Estimates, from a fitted model

# ML-estimated dielectric constant; ML-estimated tensile modulus [GPa]; ML-estimated volume per atom [Å³/atom]; ML-estimated band gap energy [electron volts]
BaTi0.64Sn0.36O3 (P4mm) = 103 236 13.25 3.15
GaNO4 = 5.4 38.8 13.23 4.66
YLuO3 = 16.9 201 13.97 5.89
Sm0.86Sr0.14MnO3 = 18.9 184 11.73 1.32
Sr2LaNbO6 = 32.7 150 14.84 3.99
Pr0.08Nd1.92GeB2O8 = 12.1 179 11.41 5.52
In2SiTe2RuSe3 = 14.8 50.1 26.8 1.30
La2NiSnO6 = 19.9 177 12.78 3.15